LiPbPt6S8 (lithium lead platinum sulfide) in Pm-3, no. 200 by ML-DFT-r2SCAN => resistivity ρ at 300 K 60 micro-ohm cm
Mg2Ga2Ni3O8 (magnesium gallium nickel oxide) in P63cm, no. 185 by ML-r2SCAN+U => estimated E_gap 2.44 eV
junction between AgTaO3 and Pb0.5Sr0.5ZrO3 (substrate: SrTiO3(001)) by an ML model of a dielectric-dependent hybrid+SOC (remark: this method failed a lab check) => valence band offset (AgTaO3 relative to Sr0.5Pb0.5ZrO3) -0.42 eV
Al0.5625Ga0.4375As0.6875P0.3125/Al0.8125Ga0.1875As0.875P0.125 on Al0.1875Ga0.8125As(110) by ML-HSE06+SOC (remark: this method failed a lab check) => valence band offset (Al0.5625Ga0.4375As0.6875P0.3125 relative to Al0.8125Ga0.1875As0.875P0.125) 0.10 eV